According to ML-r2SCAN+rVV10, a-Se71As23Ge6 (remark: a learned potential made the glass) has a formation energy of -0.03 eV per atom.
At the ML-DFT (r2SCAN) level, Fe55Ti31Mo14 metallic glass (remark: a learned potential made the glass) shows a formation energy of 0.10 eV per atom.
At the ML-r2SCAN+rVV10 level, a-Hf0.72Si0.12La0.12Al0.04O0.77N0.77 (remark: a learned potential made the glass) shows a formation energy of -2.60 eV per atom.
According to ML-DFT (r2SCAN), Ta45B26Co15W14 metallic glass (remark: a learned potential made the glass) has a formation energy of -0.12 eV per atom.
At the ML-r2SCAN+rVV10 level, a-MgO-P2O5-CaO (molar ratio 53.8:25:21.2) (remark: a learned potential made the glass) shows a formation energy of -2.93 eV per atom.
According to ML-r2SCAN+rVV10, a-Al2O3-HfO2-ZrO2-SiO2 (molar ratio 37.9:23.4:20.7:17.9) (remark: a learned potential made the glass) has a formation energy of -3.34 eV per atom.
At the ML-r2SCAN+rVV10 level, a-P2O5-La2O3-B2O3 (molar ratio 61:20:19) (remark: a learned potential made the glass) shows a formation energy of -2.73 eV per atom.
At the ML-r2SCAN+rVV10 level, Ni57Ga43 metallic glass (mass density 2.346 g cm⁻³) (remark: a learned potential made the glass) shows a formation energy of -0.18 eV per atom.
According to ML-r2SCAN+rVV10, amorphous Sc oxide (remark: a learned potential made the glass) has a formation energy of -3.76 eV per atom.
According to ML-r2SCAN+rVV10, a-B45C38H17 (mass density 1.688 g cm⁻³) (remark: a learned potential made the glass) has a formation energy of 0.29 eV per atom.
At the ML-r2SCAN+rVV10 level, amorphous Y36Hf30Zr23Ti11 oxide (remark: a learned potential made the glass) shows a formation energy of -3.74 eV per atom.
According to ML-r2SCAN+rVV10, a-ZnO-Ta2O5-HfO2 (molar ratio 49.4:20.5:30.1) (remark: a learned potential made the glass) has a formation energy of -2.79 eV per atom.
At the ML-r2SCAN+rVV10 level, a-Nb2O5-TeO2-Ta2O5-Ga2O3 (molar ratio 39.7:34.7:14:11.6) (remark: a learned potential made the glass) shows a formation energy of -2.46 eV per atom.
At the ML-r2SCAN+rVV10 level, a-ZrO2-BaO-SiO2-TiO2 (molar ratio 46:27:21:6) (remark: a learned potential made the glass) shows a formation energy of -3.43 eV per atom.
According to ML-r2SCAN+rVV10, amorphous Ti43Zr30Zn27 oxide (remark: a learned potential made the glass) has a formation energy of -3.09 eV per atom.
At the ML-r2SCAN+rVV10 level, a-Te58Sb22S11Ge9 (remark: a learned potential made the glass) shows a formation energy of -0.01 eV per atom.